Neural-network predictions for real and hypothetical materials (not simulated directly)

| compound | space group | functional | remark | result |
|---|---|---|---|---|
| Nb2Se(001) [C2/m] contact to HoNiSb(110) [F-43m] | - | ML-r2SCAN+rVV10 with HSE06 band edges | this method failed a lab check; 4f levels left out | hole barrier height 0.09 eV |
| TlGaS2 | C2/c | ML-r2SCAN+rVV10 | - | longitudinal elastic wave velocity (vl) 2.85 km/s |
| Ag4RuMnO6 | C2 | ML-DFT (r2SCAN) | - | CB1–CB2 separation within the CBM spin channel 0.14 eV |
| HfZnNiO4 | I41/a | ML-DFT (r2SCAN) | - | density ρ 7.67 g/cm^3 |
| Y2TiCu5C2 | P4/mbm | ML-DFT (r2SCAN) | - | density of states at the Fermi energy 0.417 per eV per atom |
| Sr2BaPdO5 | Cmc21 | ML-DFT (r2SCAN) | - | Debye temp. 343 K |
| Ca6RuAu5 | Immm | ML-DFT (r2SCAN) | - | position of the lowest plasmon resonance 10.5 eV |
| Mg4TiNb3Sb8 | R-3m | ML-DFT (r2SCAN) | - | Im ε_inter at ħω = 1.25 eV 18.4 |
| BaYCu2Ga2 | P-3m1 | ML-DFT (r2SCAN) | - | Im ε_inter at ħω = 0.5 eV 47 |
| SrAgGe | P-6m2 | ML-DFT (r2SCAN) | - | average sound speed v_avg 2.39 km/s |
| Rb4PbO4 | P-1 | ML-DFT (r2SCAN) | - | ΔE(VB1–VB2) 0.001 eV |
| FeF3 | R-3c | ML-r2SCAN shifted to the HSE06 gap | - | refractive index in the long-wavelength limit 1.582 |
| SrAl2S4 | Fddd | ML-DFT (r2SCAN) | - | ε0 − ε∞ 3.96 |
| ordered Fe5I2.25Br0.75 | P4/mmm | ML-DFT (r2SCAN) | - | magnetic energy difference ΔE = E_other − EFM (lowest-energy other order) -4 meV per magnetic atom |
| Hf4Mo19RhN29 | P4/nmm | ML-DFT (r2SCAN) | - | N(EF) 0.242 per eV per atom |
| Pt2NiSn | I4/mmm | ML-DFT (r2SCAN) | - | Im ε_inter at ħω = 0.5 eV 52 |